Sb4Ti3O12 (Pc), H interstitial defect (H(i)), Δμ at the growth limit of lowest defect ΔHf | ML-r²SCAN with HSE06 band edges (remark: further charges may be stable) | defect formation energy at mid-gap: 0.42 eV